Estimates for ideal, clean interfaces

Within ML-predicted r²SCAN+rVV10, a film of KCl(110) on cubic GaN(100) is found to have a work per unit area to separate the interface into two free surfaces of 0.83 J/m².
a film of HfTe<sub>3</sub>(001) on MgO(100) was studied in ML-predicted r²SCAN+rVV10 (remark: this method failed a lab check: work of separation), where its work per unit area to separate the interface into two free surfaces equals 0.48 J/m².
a film of cubic C(111) on Ba<sub>2</sub>ZrO<sub>4</sub>(001) was studied in ML-predicted r²SCAN+rVV10, where its work per unit area to separate the interface into two free surfaces equals 0.24 J/m².
Within ML-predicted r²SCAN+rVV10, Fd-3m C(100) on Fd-3m MgAl2O4(100) is found to have a work per unit area to separate the interface into two free surfaces of 2.42 J/m².